| crystal | space group | method | least unscreened plasma energy over polarisations [eV] |
|---|---|---|---|
| TiNiPd2 | I4/mmm | ML-DFT (r2SCAN) | 3.26 |
| AuGeNi | P21/c | ML-DFT (r2SCAN) | 3.58 |
| La2Mn3Sn4Au3 | P63/mmc | ML-DFT (r2SCAN) | 2.20 |
| SrMgPt2Ca2 | P-3m1 | ML-DFT (r2SCAN) | 3.10 |
| Pd7Ag6 | R-3m | ML-DFT (r2SCAN) | 4.29 |
| Y2Pd2Pb | P4/mbm | ML-DFT (r2SCAN) | 3.67 |
| SrAg4Ge2 | Cmmm | ML-DFT (r2SCAN) | 5.40 |
| La6Zn2Si3Ag4 | C2/m | ML-DFT (r2SCAN) | 1.56 |
| Y3Au4As2Sn2 | Immm | ML-DFT (r2SCAN) | 1.80 |
| FeRh4 | C2/m | ML-DFT (r2SCAN) | 3.44 |
| ScTi9Ir2C6 | I-4 | ML-DFT (r2SCAN) | 1.57 |
| BaSc4Cu6Si6 | Cmmm | ML-DFT (r2SCAN) | 1.99 |
| Sc8TaPdRu4 | P21/m | ML-DFT (r2SCAN) | 2.21 |
| MoZn2Sn | Cm | ML-DFT (r2SCAN) | 2.45 |
| SrCoBiF | P4/nmm | ML-DFT (r2SCAN) | 0.15 |
| RhMg6Sn6 | Immm | ML-DFT (r2SCAN) | 3.19 |
| LaPt2Au3 | Imm2 | ML-DFT (r2SCAN) | 2.22 |
| Ti2VMo6 | C2/m | ML-DFT (r2SCAN) | 4.56 |
| Y3Mg3Pd2In | P-62m | ML-DFT (r2SCAN) | 2.72 |
| Ta2CoP | Amm2 | ML-DFT (r2SCAN) | 2.64 |
| La2RhPdN | P4/mmm | ML-DFT (r2SCAN) | 3.40 |
| Ca3Rh2Ga9 | Immm | ML-DFT (r2SCAN) | 2.82 |
| Sc3MoS2C2 | P3m1 | ML-DFT (r2SCAN) | 0.82 |
| Zr2AuIn | P4/mmm | ML-DFT (r2SCAN) | 3.87 |